{"formula": "CrKSeTe", "sg": "No. 216", "xc": "ML-r²SCAN and r²SCAN+rVV10", "static εr": 13.4}
{"formula": "GeSSb", "sg": "No. 17", "xc": "ML-r²SCAN and r²SCAN+rVV10", "static εr": 12.7}
{"formula": "BeGeLi2S4", "sg": "No. 20", "xc": "ML-r²SCAN+rVV10", "static εr": 7.5}
{"formula": "BaCu3Ga9P6S7", "sg": "No. 1", "xc": "ML-r²SCAN", "static εr": 12.5}
{"formula": "RbCr(Sr2O4)2·2H2O", "sg": "No. 12", "xc": "ML-r²SCAN+U and HSE06", "static εr": 10.2}
{"formula": "BaCaO12Sn2W2", "sg": "No. 1", "xc": "ML-r²SCAN", "static εr": 19.3}
{"formula": "Mn3MgMoO7", "sg": "I4mm", "xc": "ML-r²SCAN+U and PBEsol+U", "static εr": 21.6}
{"formula": "O7V2Zr", "sg": "No. 148", "xc": "ML-r²SCAN+U+rVV10", "static εr": 15.8}
{"formula": "F6MgZr", "sg": "No. 8", "xc": "ML-r²SCAN", "static εr": 6.25}
{"formula": "Ga2InTe3", "sg": "No. 12", "xc": "ML-r²SCAN and r²SCAN+rVV10", "static εr": 10.8}
{"formula": "CGa2N2Si", "sg": "No. 2", "xc": "ML-HSEsol", "static εr": 9.8}
{"formula": "CoH16MoO13Ti10", "sg": "No. 4", "xc": "ML-r²SCAN+U+rVV10 and HSE06", "static εr": 13.7}